Estimates, from a fitted model

# ML-estimated Debye temperature [kelvin]; ML-estimated modulus of compression [gigapascals]
Nd$_{2}$Fe$_{12}$P$_{5.95}$As$_{1.05}$ is 420, 149
As2OsC4O4F12 is 180, 11.0
NaSi$_{2}$As$_{2}$ is 290, 38.8
CsV$_{3}$S$_{3}$ is 270, 37.9
LaSnPd is 240, 84
Mg6O16Ge7 [Fm-3m] is 540, 127
Cr1.7Fe0.3GeC is 500, 180
Mo2AlC is 510, 209
Mg1.9Ni0.1Ge0.9Sn0.1 is 410, 56
Ti$_{4}$Zn$_{2}$O is 430, 150
RbIn$_{3}$ is 160, 24.5
Li$_{0.34}$Pd$_{0.66}$Te$_{2}$ is 190, 45.4
BaAgICl$_{2}$ is 150, 28.0
Er$_{2}$SiIr$_{2}$ is 240, 149
Al$_{0.3}$Sn$_{1.7}$Ru [Fddd] is 290, 131
ZnSb4 is 200, 42.9
PdTiRh$_{2}$ is 420, 221
BaAg2GeSe3S is 180, 38.8
CsAs2Rh2 is 220, 48.1
Nb0.67Mo0.33B2 is 820, 287
Sr$_{2}$RhZrSe$_{6}$ is 220, 61
SrO$_{0.05}$Pt$_{0.95}$As is 230, 84
LaBiSTeO is 200, 53
Li4HgGe2O8 is 380, 78